## MgCdOS (space group R3m, rhombohedral)
ML-r2SCAN+rVV10 results
directionally averaged lattice thermal conductivity κl at 300 K for a monoisotopic composition (Peierls–Boltzmann equation, r2SCAN): 11.4 W/(m K)